Q: What does ML-r2SCAN+rVV10 give for Tl(0001) on TiSi2(111) (C49 structure) (remark: this method failed a lab check)?
A: The interfacial cleavage energy is 1.04 J m⁻².

Q: What does ML-r2SCAN+rVV10 give for Ir(111) on Al₂SiO₅(101) (remark: this method failed a lab check)?
A: The interfacial cleavage energy is 0.88 J m⁻².

Task: estimate the ML-r2SCAN+rVV10 result for TiN(001) on IrO₂(100) (remark: this method failed a lab check).
Answer: interfacial cleavage energy 3.15 J m⁻²

Q: What does ML-r2SCAN+rVV10 give for Ir(111) on B-terminated Ta₂B(001) (remark: this method failed a lab check)?
A: The interfacial cleavage energy is 5.40 J m⁻².